Approximate values from a learned model for possibly hypothetical materials.

At the ML-DFT (r2SCAN) level, ordered Ba$_{1.5}$Ca$_{1.5}$Ta$_2$O$_7$ (I4/mmm) shows a predicted SOC-corrected band gap of 0.01 eV.
At the ML-hybrid DFT (HSE06) level, Tl4NbSb11O32 (Fmmm) shows a predicted SOC-corrected band gap of 3.30 eV.
According to ML-hybrid DFT (HSE06), C$_{12}$H$_{14}$N$_2$O$_4$Zn (P$\bar{1}$) has a predicted SOC-corrected band gap of 3.95 eV.
According to ML-DFT (r2SCAN), Ca$_3$Co$_6$N$_2$Pt (R$\bar{3}$m) has a predicted SOC-corrected band gap of 0.00 eV.
At the ML-hybrid DFT (HSE06) level, Ag$_2$HfKRbSe$_4$ (I$\bar{4}$) shows a predicted SOC-corrected band gap of 2.44 eV.
According to ML-DFT (r2SCAN), AgPPt$_{14}$ (Cmmm) has a predicted SOC-corrected band gap of 0.00 eV.
At the ML-hybrid DFT (HSE06) level, Cd$_2$OTe (Cmc2$_1$) shows a predicted SOC-corrected band gap of 0.24 eV.
According to ML-DFT (r2SCAN), CuGa$_2$Rh$_9$ (P4/mmm) has a predicted SOC-corrected band gap of 0.00 eV.
At the ML-DFT (r2SCAN) level, bismuth indate (BiInO$_3$) (C2/m) shows a predicted SOC-corrected band gap of 2.52 eV.
According to ML-hybrid DFT (HSE06), GeIr$_3$O$_{18}$Pb$_6$Sn$_2$ (Pmm2) has a predicted SOC-corrected band gap of 0.55 eV.
At the ML-hybrid DFT (HSE06) level, MgPb2GeBr8 (P2/m) shows a predicted SOC-corrected band gap of 2.80 eV.
At the ML-hybrid DFT (HSE06) level, Rh2Se3 (Pbcn) shows a predicted SOC-corrected band gap of 0.32 eV.
At the ML-hybrid DFT (HSE06) level, Ag$_2$O$_{10}$Y$_2$Zn$_4$Zr (P2$_1$/m) shows a predicted SOC-corrected band gap of 2.74 eV.
At the ML-DFT (r2SCAN) level, LaZnAl2Sn (I4mm) shows a predicted SOC-corrected band gap of 0.00 eV.
According to ML-hybrid DFT (HSE06), K3Mn2F7 (I4/mmm) has a predicted SOC-corrected band gap of 5.01 eV.
At the ML-hybrid DFT (HSE06) level, O$_4$Ra$_2$Si (Pnma) shows a predicted SOC-corrected band gap of 5.90 eV.